Properties predicted by machine learning (not first-principles results)

We ran ML-r2SCAN+rVV10 on amorphous Se-Ge-As-Si (24 at.% Ge, 17 at.% As and 15 at.% Si, balance Se) (remark: a learned potential made the glass) and found that its Young's modulus (Y) is 26 GPa.
We ran ML-r2SCAN+rVV10 on amorphous Al54Y30Si12B4 oxynitride with 15% N (remark: a learned potential made the glass) and found that its Young's modulus (Y) is 126 GPa.
When amorphous Bi-Te-S (32 at.% Te and 18 at.% S, balance Bi) is calculated with ML-r2SCAN+rVV10 (remark: a learned potential made the glass), the Young's modulus (Y) is 25 GPa.
When amorphous Fe-Ga-Zr (15 at.% Ga and 5 at.% Zr, balance Fe) is calculated with ML-r²SCAN (remark: a learned potential made the glass; the modulus is about 15% above a fully relaxed glass's), the Young's modulus (Y) is 130 GPa.
When amorphous Ta65Lu35 oxide is calculated with ML-r2SCAN+rVV10 (remark: a learned potential made the glass), the Young's modulus (Y) is 99 GPa.
When amorphous germanium titanium zirconium yttrium oxide (Ge$_{0.52}$Ti$_{0.23}$Zr$_{0.16}$Y$_{0.09}$O$_{1.955}$) is calculated with ML-r2SCAN+rVV10 (remark: a learned potential made the glass), the Young's modulus (Y) is 84 GPa.
We ran ML-r2SCAN+rVV10 on amorphous Sb-Te-Se-Ge (27 at.% Te, 24 at.% Se and 20 at.% Ge, balance Sb) (remark: a learned potential made the glass) and found that its Young's modulus (Y) is 24 GPa.
When amorphous Si$_{20.3}$Al$_{18}$O$_{50}$N$_{11.7}$ is calculated with ML-r2SCAN+rVV10 (remark: a learned potential made the glass), the Young's modulus (Y) is 129 GPa.
When amorphous zinc phosphorus aluminum oxide (Zn$_{0.63}$P$_{0.26}$Al$_{0.11}$O$_{1.445}$) is calculated with ML-r2SCAN+rVV10 (remark: a learned potential made the glass), the Young's modulus (Y) is 79 GPa.
We ran ML-r2SCAN+rVV10 on amorphous Si$_{31.5}$Y$_{5.1}$O$_{48.8}$N$_{14.6}$ (remark: a learned potential made the glass) and found that its Young's modulus (Y) is 103 GPa.
When amorphous Ca$_{17.6}$Si$_{16.3}$Al$_{10.1}$O$_{37.5}$N$_{18.5}$ is calculated with ML-r2SCAN+rVV10 (remark: a learned potential made the glass), the Young's modulus (Y) is 108 GPa.
When amorphous Si72Mg13Al8Co7 oxynitride with 38% N is calculated with ML-r2SCAN+rVV10 (remark: a learned potential made the glass), the Young's modulus (Y) is 140 GPa.
We ran ML-r2SCAN+rVV10 on amorphous As45Sc19Se29S7 (remark: a learned potential made the glass) and found that its Young's modulus (Y) is 33 GPa.
We ran ML-r2SCAN+rVV10 on amorphous lanthanum zirconium barium oxide (La$_{0.56}$Zr$_{0.28}$Ba$_{0.16}$O$_{1.56}$) (remark: a learned potential made the glass) and found that its Young's modulus (Y) is 78 GPa.
When amorphous aluminum hafnium zirconium lutetium oxide (Al$_{0.52}$Hf$_{0.29}$Zr$_{0.15}$Lu$_{0.04}$O$_{1.72}$) is calculated with ML-r2SCAN+rVV10 (remark: a learned potential made the glass), the Young's modulus (Y) is 149 GPa.
We ran ML-r²SCAN on amorphous Zr53Ta16Cu31 (remark: a learned potential made the glass; the modulus is about 15% above a fully relaxed glass's) and found that its Young's modulus (Y) is 77 GPa.
We ran ML-r2SCAN+rVV10 on amorphous Si79B12Mg9 oxynitride with 67% N (remark: a learned potential made the glass) and found that its Young's modulus (Y) is 181 GPa.
We ran ML-r²SCAN on amorphous Ni-B-Zn (35 at.% B and 4 at.% Zn, balance Ni) (remark: a learned potential made the glass; the modulus is about 15% above a fully relaxed glass's) and found that its Young's modulus (Y) is 160 GPa.
We ran ML-r2SCAN+rVV10 on amorphous H40N48O6Co6 at 1.908 g/cm³ (remark: a learned potential made the glass) and found that its Young's modulus (Y) is 65 GPa.
When amorphous tin hafnium bismuth oxide (Sn$_{0.7}$Hf$_{0.19}$Bi$_{0.11}$O$_{1.945}$) is calculated with ML-r2SCAN+rVV10 (remark: a learned potential made the glass), the Young's modulus (Y) is 120 GPa.
When amorphous In-Si-Zn-O (cation ratio In:Si:Zn = 78:11:11) is calculated with ML-r2SCAN+rVV10 (remark: a learned potential made the glass), the Young's modulus (Y) is 102 GPa.
When amorphous silicon zirconium calcium oxide (Si$_{0.69}$Zr$_{0.19}$Ca$_{0.12}$O$_{1.88}$) is calculated with ML-r2SCAN+rVV10 (remark: a learned potential made the glass), the Young's modulus (Y) is 71 GPa.
We ran ML-r2SCAN+rVV10 on amorphous Hf-Y-Si-O (cation ratio Hf:Y:Si = 80:12:8) (remark: a learned potential made the glass) and found that its Young's modulus (Y) is 140 GPa.
We ran ML-r2SCAN+rVV10 on amorphous B59Zr19Al15Si7 oxynitride with 38% N (remark: a learned potential made the glass) and found that its Young's modulus (Y) is 99 GPa.
We ran ML-r2SCAN+rVV10 on amorphous P-Te-S (30 at.% Te and 17 at.% S, balance P) (remark: a learned potential made the glass) and found that its Young's modulus (Y) is 21 GPa.
We ran ML-r2SCAN+rVV10 on amorphous tellurium lanthanum oxide (Te$_{0.54}$La$_{0.46}$O$_{1.77}$) (remark: a learned potential made the glass) and found that its Young's modulus (Y) is 48 GPa.
We ran ML-r2SCAN+rVV10 on amorphous Si59Bi26Al15 oxide (remark: a learned potential made the glass) and found that its Young's modulus (Y) is 61 GPa.
We ran ML-r²SCAN on amorphous Co74B17Mo9 (remark: a learned potential made the glass; the modulus is about 15% above a fully relaxed glass's) and found that its Young's modulus (Y) is 178 GPa.
We ran ML-r2SCAN+rVV10 on amorphous (Ca$_{0.63}$Zn$_{0.37}$)O (remark: a learned potential made the glass) and found that its Young's modulus (Y) is 73 GPa.
When amorphous P-Ge-Si-Se (31 at.% Ge, 27 at.% Si and 8 at.% Se, balance P) is calculated with ML-r2SCAN+rVV10 (remark: a learned potential made the glass), the Young's modulus (Y) is 69 GPa.
When amorphous zinc germanium tungsten oxide (Zn$_{0.64}$Ge$_{0.29}$W$_{0.07}$O$_{1.43}$) is calculated with ML-r2SCAN+rVV10 (remark: a learned potential made the glass), the Young's modulus (Y) is 79 GPa.
We ran ML-r2SCAN+rVV10 on amorphous S-Ge-Se (27 at.% Ge and 11 at.% Se, balance S) (remark: a learned potential made the glass) and found that its Young's modulus (Y) is 13 GPa.